Surrogate-model predictions

ML-predicted r2SCAN+rVV10 run on face-centered cubic Al(100) on top of tetragonal Ir3Si(101) finished: work of separation per unit area = 4.45 J/m²
ML-predicted r2SCAN+rVV10 run on Li(110)/Ta-terminated Ta2N(10−11) (ε-Fe2N structure) interface (remark: this method has passed no lab check, and failed one on pairs that react) finished: interface separation energy = 2.55 J/m²
ML-predicted r2SCAN+rVV10 run on P-Ti3AlC(100) on top of orthorhombic KCuO2(010) (remark: this method failed a lab check: work of separation) finished: work of separation per unit area = 0.55 J/m²
ML-predicted r2SCAN+rVV10 run on cubic FeCo(110) on top of trigonal Mg3Sb2(01-11) (remark: this method failed a lab check: work of separation) finished: work of separation per unit area = 1.77 J/m²
ML-predicted r2SCAN+rVV10 run on Pnnm FeSe2(001) on R-3m KBiS2(11-20) finished: work of separation per unit area = 0.5 J/m²
ML-predicted r2SCAN+rVV10 run on cubic Mo3Ga(110) on top of orthorhombic Nb3B4(101) finished: work of separation per unit area = 5.01 J/m²
ML-predicted r2SCAN+rVV10 run on hexagonal Dy(0001) on top of tetragonal HfH2(101) finished: work of separation per unit area = 2.32 J/m²
ML-predicted r2SCAN+rVV10 run on hexagonal YSi2(10-11) on top of rhombohedral Bi3Se4(0001) finished: work of separation per unit area = 0.78 J/m²
ML-predicted r2SCAN+rVV10 run on Tl(0001)/Y-terminated YB2(11−21) (aluminium diboride structure) interface (remark: this method has passed no lab check, and failed one on pairs that react) finished: interface separation energy = 1.33 J/m²
ML-predicted r2SCAN+rVV10 run on zircon-type CaCrO4(100) on top of rhombohedral KPrO2(0001) finished: work of separation per unit area = 0.71 J/m²
ML-predicted r2SCAN+rVV10 run on cubic SrHg(100) on top of cubic Si(111) (remark: this method failed a lab check: work of separation) finished: work of separation per unit area = 2.46 J/m²
ML-predicted r2SCAN+rVV10 run on tetragonal Ta2Se(001) on top of tetragonal Nb5Se4(110) finished: work of separation per unit area = 0.61 J/m²
ML-predicted r2SCAN+rVV10 run on tetragonal TiAlN2(110) [rock salt (100)] on top of cubic TiNiSn(110) (remark: this method failed a lab check: work of separation) finished: work of separation per unit area = 1.83 J/m²
ML-predicted r2SCAN+rVV10 run on P6/mmm YGa2(11-20) on Fm-3m PbS(111) (remark: this method failed a lab check: work of separation) finished: work of separation per unit area = 1.12 J/m²
ML-predicted r2SCAN+rVV10 run on I4/m Ti5Se4(100) on P213 PdGa(110) finished: work of separation per unit area = 1.36 J/m²
ML-predicted r2SCAN+rVV10 run on P4/mmm TaRu(111) on P4/nmm Bi2OS2(001) (remark: this method failed a lab check: work of separation) finished: work of separation per unit area = 2.5 J/m²